Estimates, from a fitted model

Table. ML-estimated heat of formation [eV/atom].
GePt3 = -0.40
NaLaTl2Cl6 = -1.9
H2O2Sr = -2.0
Pm-3m HfAg = -0.13
Si3Mo = -0.35
DyINOF5 = -2.2
Si2Os2Ga = -0.39
EuCr2O4 = -2.7
Rb4Fe7Si3O15 = -2.2
Cs2Sb6Se = -0.41
CaPtSnO4 = -2.0
LaZn2H7 = -0.27
DyNaP4S12 = -0.71
K2MoSe4 = -0.9
EuAl = -0.41
CdGe = 0.07